Surrogate-model predictions

silicon, Bi at a site normally held by Si adjacent to Ag at a site normally held by Si
functional: ML-predicted HSE06
remark: shallow levels aren't counted
0/-1 level, VBM-referenced: 0.74 eV

α-quartz SiO2, Sc-on-Si substitution immediately neighbouring Sr substituting for Si
functional: ML-predicted HSE06
remark: shallow levels aren't counted
(-2/-3) level measured from the valence band maximum: 4.63 eV

bixbyite In2O3, C_In-C_O pair
functional: ML-predicted HSE06
remark: shallow levels aren't counted
transition level above valence band (+4/+3): 1.88 eV

monoclinic HfO2 (space group P21/c), extra Co atom between lattice sites adjacent to a single C atom replacing O
functional: ML-predicted HSE06
remark: shallow levels aren't counted
+1/0 level, VBM-referenced: 2.85 eV

monoclinic Ga2O3, nearest-neighbor pair of Zn replacing a Ga atom and a Mo_Ga substitution
functional: ML-predicted HSE06
remark: shallow levels aren't counted
position of the +2/+1 level above the VBM: 1.75 eV

zircon, ZrSiO4, one Sn atom in place of a host Zr atom and In occupying one Zr site on neighbouring sites
functional: ML-HSE06
remark: shallow levels aren't counted
transition level above valence band (+1/0): 0.17 eV

4H-silicon carbide, boron at the silicon position adjacent to vanadium at the carbon position
functional: estimated hybrid DFT (HSE06)
remark: shallow levels aren't counted
charge-state transition level (0/-1) referenced to the VBM: 2.58 eV

α-Al2O3, B on Al's site next to Zn on Al's site
functional: ML-HSE06
remark: shallow levels aren't counted
thermodynamic charge transition level (+1/0) from the valence band: 0.77 eV

bulk 2H-MoS2, Lu occupying one Mo site as a nearest neighbour of an empty S lattice site
functional: estimated HSE06
remark: shallow levels aren't counted
(0/-1) level measured from the valence band maximum: 0.06 eV

zinc-blende GaAs (space group F-43m), nearest-neighbor pair of Se in place of one As atom and an O atom occupying an As site
functional: ML-HSE06
remark: shallow levels aren't counted
transition level above valence band (+2/0): 0.54 eV

alpha-quartz GeO2, La_Ge-Te_O pair
functional: ML-estimated HSE06
remark: shallow levels aren't counted
+2/+1 level relative to the VBM: 1.61 eV

wurtzite ZnO, vacancy of Zn next to interstitial Co
functional: ML-predicted HSE06
remark: shallow levels aren't counted
thermodynamic charge transition level (+2/+1) from the valence band: 0.08 eV

wurtzite GaN, interstitial Cr next to interstitial Ga
functional: ML-HSE06
remark: shallow levels aren't counted
+3/+2 ionization level above the VBM: 1.81 eV

sinoite (Si2N2O), nearest-neighbour configuration of Ge substituting for Si and the Sn_Si substitutional defect
functional: surrogate HSE06
remark: shallow levels aren't counted
transition level for 0/-2 relative to the VBM: 4.85 eV

bixbyite Y2O3, Ga occupying one Y site with interstitial Cu as its nearest neighbour
functional: surrogate HSE06
remark: shallow levels aren't counted
position of the +3/+2 level above the VBM: 0.53 eV

monoclinic ZrO2, complex of As on the O site and Ge on the Zr site
functional: surrogate HSE06
remark: shallow levels aren't counted
transition level above valence band (+1/-1): 2.56 eV

hexagonal La2O3, C on O's site next to interstitial F
functional: surrogate HSE06
remark: shallow levels aren't counted
thermodynamic +5/+3 level above the valence band: 2.39 eV

ZB InP, Lu on In's site next to O on P's site
functional: surrogate HSE06
remark: shallow levels aren't counted
ε(+1/0) − E_V: 1.09 eV

α-SnO, S on the O sublattice with S on the O sublattice as its nearest neighbour
functional: ML-predicted HSE06
remark: shallow levels aren't counted
ε(+1/0) referenced to the valence band edge: 0.16 eV

rhombohedral LaAlO3 (space group R-3c), As_O substitution next to Ta at a La site
functional: ML-estimated HSE06
remark: shallow levels aren't counted
ε(+5/+3) referenced to the valence band edge: 1.42 eV

h-BN, F on N's site next to Y on B's site
functional: ML-predicted HSE06
remark: shallow levels aren't counted
transition level above valence band (+2/+1): 2.27 eV

anatase titanium dioxide (space group I4$_1$/amd, tetragonal), vanadium in an interstitial position next to an O interstitial
functional: ML-estimated HSE06
remark: shallow levels aren't counted
(4+/3+) CTL above the VBM: 0.83 eV

β-Si3N4, Br at a N site next to a Hf_Si substitution
functional: surrogate HSE06
remark: shallow levels aren't counted
0/-1 thermodynamic level (from VBM): 4.59 eV

ceria (CeO2) (space group Fm-3m), C_O-C_i complex
functional: surrogate HSE06
remark: shallow levels aren't counted
E(+8/+4) − E_VBM: 1.43 eV